At the ML-hybrid DFT (HSE06) level, a Cl dopant on an O site in Bi₂O₄Pb in C2/m (remark: further charges may be stable) shows a charge-state transition level (+1/0) referenced to the VBM of 2.40 eV.